Estimates, from a fitted model

# ML-estimated total thermal conductivity [W/(m K)]; ML-estimated shear modulus [GPa]
Sn₃Ir: 9 50
Co₂NiGa: 60 64
SnMnP₂: 9 36.8
Cl4In4La2O13Sr6: 2.1 41.8
BaPH₃O₅: 1.3 20.0
TmSbIr: 9 56
Co₃Al₂Sb₅: 19 58
Ta₃Ba₂RbO₁₀: 1.8 60
Mg(AlTe2)2: 2.3 16.5
YbSbSe₂O: 1.0 25.9
NbAg₃Se₀.₀₆S₃.₉₄: 0.9 12.0
KGe₂As₃: 3.0 15.1
Ge2Ga2S7: 2.4 17.5
Sc₀.₃₇Al₀.₆₃N (space group #186): 12 93
AgCsI₂: 0.26 5.5
HgEu₂S₄: 1.5 22.4
Tl₂BeCaKF₇: 0.8 17.3
KPb2Br5: 0.39 8.1
CoNbP (space group #62): 12 126
GaInCdTe₄: 1.3 16.4
P2Pt3S8: 4.0 12.5
Yb2Hf1.9Zr0.1O7: 2.5 95
WBi₂Ag₂Se₆: 0.44 18.1
Ba2Zr2TiO8: 1.8 73
Fe₄CeN₁₂ (space group #204): 13 74
Co₃Sb: 13 54
Ti₆Rb₃SeBr₁₇: 0.66 8.9
Co₂SiO₅: 7.0 76
SrPPbS3F: 0.75 18.8
ZnH₂: 5.0 15.6
Gd₀.₉₉Al₀.₀₁VO₄: 8 48.3
In₂SrSi₂O₈: 2.4 45.8